* InxGa1−xP (x = 0.9375)/AlSb heterostructure grown on GaAs(001): ML-HSE06 + spin-orbit coupling (remark: this method failed a lab check) conduction band offset (AlSb relative to In0.9375Ga0.0625P) 0.16 eV
* In0.6875Ga0.3125As0.625Sb0.375/InP on InAs(110): ML-HSE06 + spin-orbit coupling (remark: this method failed a lab check) conduction band offset (InP relative to In0.6875Ga0.3125As0.625Sb0.375) 0.07 eV
* ZnS/Al0.625Ga0.375As0.0625P0.9375 heterostructure grown on Ge(110): ML-HSE06 + spin-orbit coupling (remark: this method failed a lab check) conduction band offset (Al0.625Ga0.375As0.0625P0.9375 relative to ZnS) 0.12 eV
* InAs/In0.9375Al0.0625As0.6875P0.3125 heterostructure grown on InAs(110): ML-HSE06 + spin-orbit coupling (remark: this method failed a lab check) conduction band offset (In0.9375Al0.0625As0.6875P0.3125 relative to InAs) 0.15 eV